Calculated results with some random noise added

Within approximate HSE06, Ge substituting for Si paired with a vacancy on the Si site in β-Si3N4 (P63/m) (remark: Ge_Si–v_Si can rearrange into a lower defect; v_Si can rearrange into a lower defect) is found to have a complex binding energy for total charge -1 of 0.46 eV.
Magnesium on the hafnium site paired with nitrogen at an oxygen site in Hf0.5Zr0.5O2 in hafnia's polar orthorhombic form, with Hf and Zr in alternate (001) planes was studied in approximate HSE06, where its fixed-charge binding energy (q = -1) equals 0.85 eV.